Surrogate-model predictions

Q: What does ML-predicted r2SCAN+rVV10 give for Pm-3m HoHg(111) on F-43m TbNiSb(100) (remark: this method failed a lab check: work of separation)?
A: The work of interfacial separation is 2.4 J/m².

Q: What does ML-predicted r2SCAN+rVV10 give for SrRuO3(010) deposited on MgIn2S4(100) (remark: this method failed a lab check: work of separation)?
A: The work of interfacial separation is 1.2 J/m².